1. Bi-II, dilute limit of Mo doping: ML-r2SCAN+rVV10 E_sol relative to the pure solute element 2.67 eV
2. Th2SiTe2 [P-3m1], temperature: 300: ML-r²SCAN isotope-pure κ_ph at T = 300 K, averaged over directions (BTE, r2SCAN) 6.4 W m-1 K-1